Surrogate-model predictions for real and hypothetical materials (not simulated directly).

Crystal & Method & Remark & n (λ = 633 nm) \\
\hline
amorphous Si69Al31 oxynitride with 17% N & ML-r2SCAN with HSE06's shift & a learned potential made the glass; this method failed a lab check & 1.62 \\
amorphous Bi50Mg41Ti9 oxide & ML-r2SCAN with HSE06's shift & a learned potential made the glass; this method failed a lab check & 2.19 \\
a-(Nb$_2$O$_5$)$_{0.383}$(La$_2$O$_3$)$_{0.283}$(SiO$_2$)$_{0.333}$ & ML-r2SCAN with HSE06's shift & a learned potential made the glass; this method failed a lab check & 2.00 \\
amorphous Zn47Sn34Si13In6 oxide & ML-r2SCAN with HSE06's shift & a learned potential made the glass; this method failed a lab check & 1.97 \\
amorphous Cu68Y32 oxide & ML-r2SCAN with HSE06's shift & a learned potential made the glass; this method failed a lab check & 2.09 \\
amorphous Al47B23Si22Mg8 oxide & ML-r2SCAN with HSE06's shift & a learned potential made the glass; this method failed a lab check & 1.57 \\
amorphous C42Si42H13B3 at 2.181 g/cm³ & ML-r2SCAN with HSE06's shift & a learned potential made the glass; this method failed a lab check & 2.53 \\
a-(TiO$_2$)$_{0.568}$(Ta$_2$O$_5$)$_{0.235}$(SiO$_2$)$_{0.123}$(BaO)$_{0.074}$ & ML-r2SCAN with HSE06's shift & a learned potential made the glass; this method failed a lab check & 2.14 \\
amorphous Hf75Ti25 oxide & ML-r2SCAN with HSE06's shift & a learned potential made the glass; this method failed a lab check & 2.17 \\
amorphous In90Zn7Ta3 oxide & ML-r2SCAN with HSE06's shift & a learned potential made the glass; this method failed a lab check & 2.15 \\
amorphous Si89Ca11 oxynitride with 12% N & ML-r2SCAN with HSE06's shift & a learned potential made the glass; this method failed a lab check & 1.57 \\
amorphous La54Zr46 oxide & ML-r2SCAN with HSE06's shift & a learned potential made the glass; this method failed a lab check & 2.11 \\